Estimated by a model fitted to DFT

estimated HSE06 hybrid DFT predicts that a pair made of yttrium substituting for gallium and carbon substituting for gallium (Y_Ga–C_Ga) in hexagonal gallium nitride (remark: shallow levels aren't counted) has a (+2/+1) defect level above the top of the valence band of 0.35 eV. surrogate HSE06 hybrid DFT gives a pair made of a cobalt interstitial defect and nitrogen substituting for oxygen (Co_i–N_O) in baddeleyite-type hafnium oxide (remark: shallow levels aren't counted) a (+4/+2) defect level above the top of the valence band of 0.99 eV. ML-HSE06 hybrid DFT gives Zn on Al's site next to interstitial Mn in wurtzite AlN (P63mc) (remark: shallow levels aren't counted) a (+2/+1) defect level above the top of the valence band of 1.2 eV.